Rough figures, taken from calculations and perturbed at random

monoclinic HfO₂, La_{Hf}–N_{O} pair / approximate hybrid DFT (HSE06) (remark: La_Hf–N_O(0) has rearranged away from the named sites; the host may rearrange around La_Hf–N_O(0)) / transition level below conduction band (0/-2) 3.48 eV